Within ML-r²SCAN, PmMgMn [Pmc2₁, no. 26] is found to have an electron-phonon resistivity at 300 K of 110 uOhm cm. Within ML-r²SCAN, Ni₂PdCu₃ [R3̄m, no. 166] is found to have an electron-phonon resistivity at 300 K of 4.6 uOhm cm. Within ML-r²SCAN, Ba₁₀Zn₆Bi₄Pd [P3, no. 143] is found to have an electron-phonon resistivity at 300 K of 193 uOhm cm. SiTe2 [R-3m] was studied in ML-PBEsol+SOC, where its electron-phonon resistivity at 300 K equals 60 uOhm cm. Within ML-r²SCAN, CaIn3Ge4 [P21/m] is found to have an electron-phonon resistivity at 300 K of 72 uOhm cm. Y3Pt2 [R-3] was studied in ML-r²SCAN, where its electron-phonon resistivity at 300 K equals 213 uOhm cm. Within ML-r²SCAN, Dy₂ErHf₂Zr [Pm3̄m, no. 221] is found to have an electron-phonon resistivity at 300 K of 91 uOhm cm. Cu4Se5Te [Pmmn] was studied in ML-r²SCAN, where its electron-phonon resistivity at 300 K equals 88 uOhm cm. Within ML-r²SCAN, LaScGa4 [P6/mmm] is found to have an electron-phonon resistivity at 300 K of 36 uOhm cm. TaNi7 [Fm-3m] was studied in ML-PBEsol, where its electron-phonon resistivity at 300 K equals 21 uOhm cm. Ti₂W₂AlC₃ [P6̄m2, no. 187] was studied in ML-r²SCAN, where its electron-phonon resistivity at 300 K equals 38 uOhm cm. Within ML-PBEsol, Hf10V3Cr2In2W3 [P4mm] is found to have an electron-phonon resistivity at 300 K of 86 uOhm cm.